* SiGe3Pb6Se12 (C2): ML-r2SCAN B_0 26.0 GPa
* Sr2Pd5Ga4 (Fmmm): ML-r2SCAN modulus of rigidity (G) 35.0 GPa
* RhW2Re (Immm), (112) surface: ML-r2SCAN work function φ 4.94 eV
* PdTe2 on ZnS(001): ML-r²SCAN with HSE06 band edges (remark: this method failed a lab check) Schottky barrier Φ_n 1.97 eV